Estimates, from a fitted model

Columns: ML-estimated coefficient of linear thermal expansion [10⁻⁶/K]; ML-estimated total thermal conductivity [W/m·K]; ML-estimated highest phonon frequency [meV]; ML-estimated melting point [K]
Cs4ZnO3: 25, 0.8, 61.8, 930
Ba2CaSeO6 [R-3]: 12, 3.0, 92.7, 1900
Sr4YbLu3O10 [Cm]: 9, 2.2, 82.5, 2300
Be3Nb2Si6Se18: 11, 1.7, 85.7, 1100
TlAsPbS4: 19, 0.62, 50.1, 720
Ba2H2Ru3O9: 12, 1.9, 191, 1300
La3AlCuSe7: 11, 0.8, 43.0, 1500
Pd0.99B0.01: 12, 66, 29.8, 1800
Ca3BaYB3O10: 8, 1.9, 163, 1800
Al0.4Au0.6Ni [Pm-3m]: 13, 40, 36.9, 1400
CsY(WO4)2: 10, 2.5, 115, 1600
Zr3As2O11: 3.8, 7.1, 116, 1900
Tl0.8Na0.2CuSe: 25, 0.47, 26.9, 950
S0.47Co2.53O4 [Fd-3m]: 12, 3.8, 115, 1500
Sn0.3Si0.7: 4.0, 25, 58.3, 1100
Be3Ag4As2O10: 9, 2.2, 118, 1200